# ML estimates for known or invented materials (not simulated directly)

Crystal  Space group  Functional  Imaginary part of the interband dielectric function at 1 eV
Ho2Pd2Al  Immm  ML-DFT-r2SCAN  37.5
Rh4NiBi5  P4/mmm  ML-DFT-r2SCAN  33.9
TaZrGa2  P-1  ML-DFT-r2SCAN  30.3
Sr14Mn3Sn7Ge22  C2221  ML-DFT-r2SCAN  18.7
YZrPt2  Amm2  ML-DFT-r2SCAN  34.5
Ca2NiSn2  C2/m  ML-DFT-r2SCAN  15.9
SmTiPb  I4/mmm  ML-DFT-r2SCAN  22.1
CaMg2Ge2  I4/mmm  ML-DFT-r2SCAN  6.3
MnIrO4  I41md  ML-r2SCAN+U  11.7
CaPtGa2  Cmcm  ML-DFT-r2SCAN  26.1
La3B8P8  P4/mmm  ML-DFT-r2SCAN  9.3
LaSc4Ga5Co9Cu15  C2  ML-DFT-r2SCAN  43.7
ScB  I4/m  ML-DFT-r2SCAN  23.3
SrCuGa2  Cmcm  ML-DFT-r2SCAN  24.8
Ag2WFe5Mn2  P4/mbm  ML-DFT-r2SCAN  43.9
SrAl2Sn2  P-3m1  ML-DFT-r2SCAN  2.76